Estimated by a model fitted to DFT

tetragonal Zr2Ni (101)/tetragonal WB (112) | ML-predicted r2SCAN+rVV10 | work of separation (WoS): 4.29 J/m^2
Rh (111)/V2O5 (001) | ML-predicted r2SCAN+rVV10 (remark: this method failed a lab check: a work of adhesion's change between two substrates) | interfacial cleavage energy: 1 J/m^2
hexagonal Ti5Si3 (0001)/cubic Mo (111) | ML-predicted r2SCAN+rVV10 | work of separation (WoS): 5.07 J/m^2
rhombohedral CdCl2 (0001)/cubic CaS (100) | ML-predicted r2SCAN+rVV10 | work of separation (WoS): 0.24 J/m^2
Pm-3m CuAu3(111) on P3121 GaPO4(0001) | ML-predicted r2SCAN+rVV10 (remark: this method failed a lab check: work of separation) | work of separation (WoS): 1.26 J/m^2
tetragonal Pt2Si (112)/tetragonal OsAl2 (001) | ML-predicted r2SCAN+rVV10 (remark: this method failed a lab check: work of separation) | work of separation (WoS): 3.09 J/m^2
orthorhombic CsPbBr3 (010)/orthorhombic OsP2 (101) | ML-predicted r2SCAN+rVV10 | work of separation (WoS): 0.65 J/m^2
orthorhombic Rb2Se3 (110)/orthorhombic Cu3PSe4 (010) | ML-predicted r2SCAN+rVV10 | work of separation (WoS): 0.44 J/m^2
Ag(001) on ZnTiO3(10−14) (ilmenite structure) | ML-predicted r2SCAN+rVV10 (remark: this method failed a lab check: a work of adhesion's change between two substrates) | interfacial cleavage energy: 0.82 J/m^2
cubic PrB6 (111)/hexagonal WC (10-10) | ML-predicted r2SCAN+rVV10 | work of separation (WoS): 2.94 J/m^2
cubic ZrMo2 (110)/hexagonal Zn (0001) | ML-predicted r2SCAN+rVV10 | work of separation (WoS): 3.32 J/m^2
cubic NaCl (110)/monoclinic InTaO4 (010) | ML-predicted r2SCAN+rVV10 | work of separation (WoS): 0.5 J/m^2